At the ML-r2SCAN with HSE06 band edges level, the point defect Mn_Al in ABW-type AlO4RbSi (remark: further charges may be stable) shows an acceptor ionization energy (0/-) of 3.8 eV.
According to ML-r2SCAN+rVV10 with HSE06 band edges, the point defect Ga_Si in Ra2Se4Si in Ama2 (remark: further charges may be stable) has an acceptor ionization energy (0/-) of 0.7 eV.